Note: every value here is a machine-learned estimate of the named method's result; none was calculated or measured. Some random noise has been added.

For the interfacial segregation energy (energy at the preferred interface site, taking the semiconductor interior as zero) of an interface between Y$_{3}$Si$_{5}$ (AlB2 type with ordered vacancies) and SiGe (110) containing Zn at an interstitial site (remark: an idealized interface), ML-r²SCAN yields -2.5 eV.
Note that the ML-r²SCAN interfacial segregation energy (energy at the preferred interface site, taking the semiconductor interior as zero) for the Ti_i defect where NbPt$_{2}$ (relaxed from COD 1523673) meets SiGe (110) (remark: an idealized interface) is about -2.3 eV.
In this work, the binding energy (positive if they attract) (between neutral defects) for an As-for-Ga substitution neighboring a missing O atom (As_Ga–v_O) in InGaZnO4 (IGZO) (No. 10, chemically ordered alloy) at the ML-HSE level is 1.4 eV.
Q: What is the ML-r2SCAN+rVV10 relaxed work of adhesion for Os (0001) bonded to Nb$_{2}$O$_{5}$ (111) (B-type pentoxide type) with 4.0e14 atoms/cm² of Al in between (remark: this method failed a lab check: a work of adhesion's change between two substrates)? A: 2.40 J m-2.
For a complex of a single As atom replacing Mo and the O adatom at nearest-neighbour separation in single-layer MoS$_{2}$ (remark: all defects neutral), the binding energy expected from ML-HSE is 0.6 eV.
